Estimates for ideal, clean interfaces

Ag₂BaSnS₄(010)/titanium dioxide (101) [I4₁/amd] stack / estimated r²SCAN+rVV10 / work of separation 0.33 J/m²
Ni(111) on MoO2(−101) (tugarinovite structure) / estimated r²SCAN+rVV10 (remark: this method has passed no lab check, and failed one on pairs that react) / work of separation 1.81 J/m²
AuZn(110)/fcc cobalt(110) stack / estimated r²SCAN+rVV10 / work of separation 3.22 J/m²
ruthenium aluminide (110)/tantalum nitride (11-20) [P-62m] stack / estimated r²SCAN+rVV10 / work of separation 3.29 J/m²